Approximate values from a learned model for materials that may not exist (not first-principles results).

At the ML-hybrid DFT (HSE06) level, the (10-1) face of NaSb5Te8 in P2/m, monoclinic (from the bulk band edges) shows an ionization potential of 4.66 eV.
At the ML-DFT (r2SCAN) level, the Zn-Ga-Al compound Zn3Ga2Al3 in Cmcm, orthorhombic shows a G of 20.1 GPa.
According to ML-r2SCAN+rVV10 with HSE06 band edges, GeS(001) grown on GaP(100) has a VBM of GeS relative to GaP of -0.03 eV.
According to ML-r2SCAN+D4, NaHg2O2(NO3) in Pnma has a predicted band-gap energy of 1.56 eV.
According to ML-r2SCAN+rVV10, amorphous Sn36Na33Ga31 oxide (remark: a learned potential made the glass) has a mass density of 5.10 g/cm3.
According to ML-DFT (r2SCAN), the (112) face of rubidium copper aluminum silicide (Rb2CuAl4Si2) in I4/mmm, tetragonal has an E_surf of 0.45 J/m^2.
At the ML-DFT (r2SCAN) level, the (001) face of Zr-Zn-Ga compound Zr6ZnGa in P4/mmm, tetragonal shows an E_surf of 1.70 J/m^2.
According to ML-hybrid DFT (HSE06), strontium rhodium tantalum oxide (Sr2RhTaO6) in I4/m, tetragonal has a predicted band-gap energy of 2.98 eV.
According to an ML model of a dielectric-dependent hybrid + spin-orbit coupling, the interface of KNb0.5Ta0.5O3 with NaNbO3 grown on SrTiO3(001) (remark: this method failed a lab check) has a VBM of KTa0.5Nb0.5O3 relative to NaNbO3 of 0.02 eV.
According to ML-r2SCAN with HSE06's shift, glassy As29Te54Se17 (remark: a learned potential made the glass; this method failed a lab check) has a predicted band gap energy by the Tauc method of 0.77 eV.
According to ML-r2SCAN+rVV10 with HSE06 band edges, Pt at the Cd position in ZnCd2Te2Se in Cmc2_1, orthorhombic (growth conditions giving the lowest defect formation energy) (remark: further charges may be stable) has an E_form (E_F at midgap) of 1.92 eV.
According to ML-DFT (r2SCAN), Ni2SiSe4 in Pnma, orthorhombic (temperature: 300 K) has a lattice thermal conductivity κ_pure of isotopically pure material of 3.9 W m⁻¹ K⁻¹.
At the ML model of the study of adsorption in HSE06+D4 (starting from r2SCAN's structures) level, the (1-21) surface of S6Pt2B8IBr2 in P-1 shows a ΔE_H* (HSE06+D4) of -0.16 eV.
At the ML-r2SCAN+rVV10 level, barium scandium yttrium sulfide (Ba3ScYS6) in R-3c, rhombohedral shows an effective mass (holes) of 1.38 m_0.
At the ML-r2SCAN+U level, Ca2Nb2O7 in Cmcm (at 300 K) shows a lattice thermal conductivity κ_pure of isotopically pure material of 3.5 W m⁻¹ K⁻¹.
According to ML-DFT (r2SCAN), the neutral C vacancy in tantalum ruthenium carbide (Ta4RuC5) in I4/mmm, tetragonal (C-rich chemical potentials) has a ΔE_f of -0.28 eV.